Estimated by a model fitted to DFT

ML-predicted r2SCAN+rVV10 gives R-3 SbI3(10-11) on F-43m BN(100) an ideal work of separation (W_sep) of 0.51 J m⁻².